zinc tungsten oxide [P2/c, no. 13], O-site vacancy (V_{O}) by ML-r2SCAN with HSE06 band edges (remark: further charges may be stable) -> E(-/0) - E_VBM 3.93 eV
MgTi2O2(PO4)2 [P21/c, no. 14], N on the O site (N_{O}) by ML-r2SCAN with HSE06 band edges (remark: further charges may be stable) -> E(-/0) - E_VBM 2.29 eV
InAlSb2 [R3m, no. 160], Be on the Al site (Be_{Al}) by ML-DFT-HSE06 (remark: further charges may be stable) -> E(-/0) - E_VBM 0.02 eV
CaMoO4 [I41/a], Fe on Mo's site by ML-DD-RSH-CAM (remark: further charges may be stable) -> E(-/0) - E_VBM 2.42 eV